Rough figures, taken from calculations and perturbed at random.

Next is the N_Se–V_W pair in 2H-WSe₂ (remark: N_Se–v_W(0) is lower with its parts further apart; at or just beyond a band edge in HSE06), where approximate r²SCAN puts the (+/0) thermodynamic transition level above the valence band edge at 0.3 eV.
Going by approximate r²SCAN, the segregation energy per point defect for the Ir Σ11(113) grain boundary with H at interstitial sites 1 and 2 and Si substituted at the tight site should be about -0.27 eV.
Modelling F in Au at 600 K with approximate r²SCAN, one finds that the GB segregation free energy is -0.23 eV.
Based on approximate r2SCAN+rVV10 with HSE06 band edges, the Schottky barrier height for holes for the NbS₂/1L-GaS contact (remark: this method failed a lab check: a barrier's change between two contacts, against spectra) is estimated at 1.3 eV.
At the approximate r2SCAN+rVV10 with HSE06 band edges level, the valence band offset of La₄O₄Se₃ with respect to AgSbF₆ for the La₄O₄Se₃(110) [Amm2]/AgSbF₆(110) [Ia-3] interface is 2.9 eV.
Turning to HfSeS on Mo0.75W0.25Te2 (remark: this method failed a lab check: barrier for holes), the approximate r2SCAN+rVV10 with HSE06 band edges valence band offset of Mo₀.₇₅W₀.₂₅Te₂ with respect to HfSeS amounts to 1.56 eV.
Going by approximate r2SCAN (Ansatz, on a learned potential's structure, mesh ang: 32), the segregation energy per point defect for a (10-12) grain boundary in ruthenium doped interstitially with carbon at position 2 should be about -1.08 eV.
Entry for the C_Si–Ga_Si pair in α-quartz SiO₂ (P3₂21) (remark: the host may rearrange around C_Si–Ga_Si(+1)): approximate r²SCAN Eb for C_Si• + Ga_Si× ⇌ (C_Si–Ga_Si)• (energy released on pairing) = 0.71 eV.
Evaluating the (+/-) thermodynamic transition level above the valence band edge for F on O's site next to interstitial O in hexagonal La2O3 (P-3m1) (remark: the host may rearrange around F_O–O_i(+1); F_O–O_i(-1) has rearranged away from the named sites) with approximate HSE gives about 1.56 eV.
The upper limit of the migration energy within the (0 1 0) plane obtained with approximate r²SCAN for Ca migration by the interstitial mechanism in HfZrO4 (Pc, ordered ferroelectric, charge +2) (remark: r2SCAN's barrier changed by +0.34 eV from the smaller supercell to the larger, so it may not be converged in the cell's size) is 2.41 eV.
The approximate r2SCAN with hybrid band edges functional places the conduction band offset of Si₀.₆Hf₀.₄O₂ with respect to 4H-SiC for amorphous Si0.6Hf0.4O2 on 4H-SiC (remark: a learned potential made the glass; this method failed a lab check: barrier for electrons) at 1.44 eV.
Next is migration of the Sn_Zn–V_Zn pair in ZnSe (F-43m, zinc-blende, q = 0), where approximate r²SCAN puts the 3D migration barrier at 1.3 eV.
The approximate r²SCAN functional places the upper-bound migration barrier for 3D percolation for Zn migration by the vacancy mechanism in AlN (P63mc, wurtzite, on Al's site, paired with a vacancy of Al, charge -4) (remark: The guest and the vacancy have formal charges of one sign, so they may repel, and be kept together only by the definition) at about 2.2 eV.
For reference, the approximate PBE0 Eb for O_N• + Hᵢ• ⇌ (O_N–Hᵢ)•• (energy released on pairing) for the O_N–Hᵢ pair in wurtzite AlN is -0.5 eV.
Within the approximate r2SCAN with HSE06 band edges approximation, the Schottky barrier height for electrons for a RuO₂ contact on ZnSe(001) (remark: this method failed a lab check: a barrier's change between two contacts on one III–V crystal; this method failed a lab check: a barrier's change between two nitrides or other such compounds on Si or Ge) takes the value about 1.18 eV.
